Output of a DFT surrogate (not calculations):

non-crystalline SiO$_2$-GeO$_2$-K$_2$O-MgO (32.5 mol% GeO$_2$, 7.3 mol% MgO and 4.7 mol% K$_2$O, balance SiO$_2$) was studied in ML-r2SCAN+rVV10 (remark: a learned potential made the glass), where its density equals 2.82 g/cm³. Within ML-r2SCAN+rVV10, non-crystalline B$_{30}$Sb$_{21}$Te$_{49}$ (remark: a learned potential made the glass) is found to have a density of 5.19 g/cm³. non-crystalline Al$_2$O$_3$-ZrO$_2$-SiO$_2$ (39.4 mol% ZrO$_2$ and 19.7 mol% SiO$_2$, balance Al$_2$O$_3$) was studied in ML-r2SCAN+rVV10 (remark: a learned potential made the glass), where its density equals 3.79 g/cm³. non-crystalline Si$_{0.91}$Zn$_{0.09}$O$_x$N$_y$ (N/(N+O) = 0.47) was studied in ML-r2SCAN+rVV10 (remark: a learned potential made the glass), where its density equals 2.86 g/cm³. non-crystalline Ge$_{20}$Sb$_{21}$Se$_{59}$ was studied in ML-r2SCAN+rVV10 (remark: a learned potential made the glass), where its density equals 4.81 g/cm³. Within ML-r2SCAN+rVV10, non-crystalline GeO$_2$-ZnO-SnO$_2$-WO$_3$ (28 mol% ZnO, 23 mol% SnO$_2$ and 11 mol% WO$_3$, balance GeO$_2$) (remark: a learned potential made the glass) is found to have a density of 5.46 g/cm³. amorphous Ge27Sb43Y30 was studied in ML-r2SCAN+rVV10 (remark: a learned potential made the glass), where its density equals 5.81 g/cm³. non-crystalline Sc$_2$O$_3$-Ta$_2$O$_5$-Li$_2$O (36 mol% Ta$_2$O$_5$ and 5 mol% Li$_2$O, balance Sc$_2$O$_3$) was studied in ML-r2SCAN+rVV10 (remark: a learned potential made the glass), where its density equals 5.81 g/cm³. non-crystalline Si$_{0.73}$P$_{0.27}$O$_x$N$_y$ (N/(N+O) = 0.47) was studied in ML-r2SCAN+rVV10 (remark: a learned potential made the glass), where its density equals 2.74 g/cm³. non-crystalline Al$_2$O$_3$-SiO$_2$-CaO-La$_2$O$_3$ (29.8 mol% SiO$_2$, 28.4 mol% CaO and 10.6 mol% La$_2$O$_3$, balance Al$_2$O$_3$) was studied in ML-r2SCAN+rVV10 (remark: a learned potential made the glass), where its density equals 3.51 g/cm³. a-B$_{11}$Fe$_{66}$Ge$_{23}$ was studied in ML-DFT-r2SCAN (remark: a learned potential made the glass), where its density equals 7.52 g/cm³. Within ML-r2SCAN+rVV10, non-crystalline HfO$_2$-Ta$_2$O$_5$-Y$_2$O$_3$ (24 mol% Ta$_2$O$_5$ and 9.3 mol% Y$_2$O$_3$, balance HfO$_2$) (remark: a learned potential made the glass) is found to have a density of 8.41 g/cm³. Within ML-r2SCAN+rVV10, amorphous Mg81Nb19 oxynitride with 25% N (remark: a learned potential made the glass) is found to have a density of 3.57 g/cm³. Within ML-r2SCAN+rVV10, non-crystalline As$_9$In$_{11}$Se$_{40}$Si$_{40}$ (remark: a learned potential made the glass) is found to have a density of 3.91 g/cm³. Within ML-r2SCAN+rVV10, non-crystalline As$_{22}$Ge$_{29}$Se$_{49}$ (remark: a learned potential made the glass) is found to have a density of 4.48 g/cm³. non-crystalline SnO$_2$-Al$_2$O$_3$-GeO$_2$ (25 mol% Al$_2$O$_3$ and 6.2 mol% GeO$_2$, balance SnO$_2$) was studied in ML-r2SCAN+rVV10 (remark: a learned potential made the glass), where its density equals 5.44 g/cm³. amorphous Cu51Hf49 oxide was studied in ML-r2SCAN+rVV10 (remark: a learned potential made the glass), where its density equals 8.11 g/cm³. Within ML-r2SCAN+rVV10, non-crystalline TiO$_2$-GeO$_2$-Nb$_2$O$_5$ (27.2 mol% GeO$_2$ and 8.7 mol% Nb$_2$O$_5$, balance TiO$_2$) (remark: a learned potential made the glass) is found to have a density of 4.05 g/cm³. Within ML-r2SCAN+rVV10, non-crystalline Ba$_{0.56}$Al$_{0.39}$Sr$_{0.05}$O$_x$N$_y$ (N/(N+O) = 0.46) (remark: a learned potential made the glass) is found to have a density of 4.76 g/cm³. Within ML-r2SCAN+rVV10, non-crystalline In$_{0.2}$Sb$_{0.4}$Se$_{0.4}$ (remark: a learned potential made the glass) is found to have a density of 5.76 g/cm³. amorphous K23As58Te19 was studied in ML-r2SCAN+rVV10 (remark: a learned potential made the glass), where its density equals 4.56 g/cm³. non-crystalline S$_{43}$Te$_{46}$Zn$_{11}$ was studied in ML-r2SCAN+rVV10 (remark: a learned potential made the glass), where its density equals 4.47 g/cm³. Within ML-r2SCAN+rVV10, non-crystalline Al$_{0.47}$Y$_{0.39}$Hf$_{0.14}$O$_x$N$_y$ (N/(N+O) = 0.17) (remark: a learned potential made the glass) is found to have a density of 5.05 g/cm³. amorphous Zn44Sn41Ga15 oxide was studied in ML-r2SCAN+rVV10 (remark: a learned potential made the glass), where its density equals 6.10 g/cm³. Within ML-r2SCAN+rVV10, non-crystalline Ga$_{0.65}$Al$_{0.35}$O$_x$N$_y$ (N/(N+O) = 0.4) (remark: a learned potential made the glass) is found to have a density of 4.53 g/cm³. non-crystalline B$_{19}$Si$_{42}$Ti$_{39}$ was studied in ML-DFT-r2SCAN (remark: a learned potential made the glass), where its density equals 4.20 g/cm³. a-ZnWAlOx (Zn:W:Al = 90:6:4) was studied in ML-r2SCAN+rVV10 (remark: a learned potential made the glass), where its density equals 5.68 g/cm³. Within ML-r2SCAN+rVV10, amorphous Si78Ni22 oxynitride with 18% N (remark: a learned potential made the glass) is found to have a density of 2.78 g/cm³. Within ML-r2SCAN+rVV10, non-crystalline Si$_{0.79}$Mg$_{0.21}$O$_x$N$_y$ (N/(N+O) = 0.24) (remark: a learned potential made the glass) is found to have a density of 2.64 g/cm³. Within ML-r2SCAN+rVV10, non-crystalline In$_2$O$_3$-Ga$_2$O$_3$-ZnO-SnO$_2$ (27.2 mol% In$_2$O$_3$, 20.6 mol% SnO$_2$ and 19.9 mol% Ga$_2$O$_3$, balance ZnO) (remark: a learned potential made the glass) is found to have a density of 6.21 g/cm³. amorphous W56Y19Al25 was studied in ML-DFT-r2SCAN (remark: a learned potential made the glass), where its density equals 11.10 g/cm³. amorphous P17Se63Ag20 was studied in ML-r2SCAN+rVV10 (remark: a learned potential made the glass), where its density equals 5.16 g/cm³.